formula & functional & remark & predicted electronic gap counting tail states [eV] \\
\hline
non-crystalline Si22.7La9.9Sc2.8O64.5 & ML-HSE06 & a learned potential made the glass & 5.8 \\
non-crystalline Si21La15.9O57.4N5.7 & ML-HSE06 & a learned potential made the glass & 5.0 \\